# Neural-network predictions for known or invented materials (not calculations)

ML-r2SCAN+rVV10 gives the AuAl2(111)/1L WSSe (Se side down) junction a unrelaxed work of separation of 0.5 J/m².

ML-r2SCAN+rVV10 predicts that monolayer HfS2 on Ag(110) has a unrelaxed work of separation of 0.8 J/m².

ML-r2SCAN+rVV10 gives the Ta2Se/1L SnS junction a unrelaxed work of separation of 0.3 J/m².

ML-r2SCAN+rVV10 predicts that the Rh(111)/1L BiOCl junction has a unrelaxed work of separation of 0.6 J/m².

ML-r2SCAN+rVV10 predicts that the Zn(0001)/1L HfSe2 junction has a unrelaxed work of separation of 0.5 J/m².

ML-r2SCAN+rVV10 gives the Ni(100)/1L GeSe junction a unrelaxed work of separation of 3.5 J/m².

ML-r2SCAN+rVV10 gives the MoSi2(110)/1L ZrS3 junction a unrelaxed work of separation of 1.5 J/m².

ML-r2SCAN+rVV10 predicts that monolayer WS2 on Ti3C2Cl2 has a unrelaxed work of separation of 0.3 J/m².